compound & method & d$_{min}$ (film–substrate) [Å] \\
\hline
Cu$_3$Sn(001) (Pmmn) on a LiTl(110) (Pm$\bar{3}$m) substrate, lattice match 3 & ML-r2SCAN+rVV10 & 2.6 \\
Sr$_2$B$_2$O$_5$(001) (P2$_1$/c) on a TaN(10$\bar{1}$1) (P$\bar{6}$2m) substrate & ML-r2SCAN+rVV10 & 2.1 \\
Sb$_2$Te$_3$(0001) (R$\bar{3}$m) on a TiO$_2$(101) (I4$_1$/amd) substrate & ML-r2SCAN+rVV10 & 3.1 \\
MgPd(110) (Pm$\bar{3}$m) on a CuGaSe$_2$(110) (I$\bar{4}$2d) substrate & ML-r2SCAN+rVV10 & 2.5 \\
AuZn(110) (Pm$\bar{3}$m) on a NiTiO$_3$(0001) (R$\bar{3}$) substrate & ML-r2SCAN+rVV10 & 2.1 \\
Ir(111) (Fm$\bar{3}$m) on a NiSb(0001) (P6$_3$/mmc) substrate & ML-r2SCAN+rVV10 & 2.5 \\
Fm-3m Rh(100) on Pm-3m BaSnO3(100) & ML-r2SCAN+rVV10 & 2.2 \\
IrSi(011) (Pnma) on a HfO$_2$(101) (P4$_2$/nmc) substrate & ML-r2SCAN+rVV10 & 1.7 \\
TiCoSb(110) (F$\bar{4}$3m) on an InF$_3$(0001) (R$\bar{3}$c) substrate & ML-r2SCAN+rVV10 & 1.9 \\
F-43m SiGe(110) on R-3m B6As(10-11) & ML-r2SCAN+rVV10 & 2.0 \\
P-6m2 WC(11-20) on Pm-3m VIr3(110) & ML-r2SCAN+rVV10 & 2.0 \\
Cu$_2$SnS$_3$(010) (Cc) on a Ge(110) (Fd$\bar{3}$m) substrate & ML-r2SCAN+rVV10 & 2.3 \\